Rough figures, taken from calculations and perturbed at random

theta-Al2O3 (space group C2/m), Ga on Al's site next to Hf on Al's site by approximate HSE → transition level above valence band (+1/-1) 5.62 eV